Properties predicted by machine learning for possibly hypothetical materials.

According to ML-r2SCAN, Pt₂SnSi (Pmmn, no. 59) has a plasma frequency of 6.18 eV. According to ML-r2SCAN, CY₅ (Pmma, no. 51) has a plasma frequency of 1.71 eV.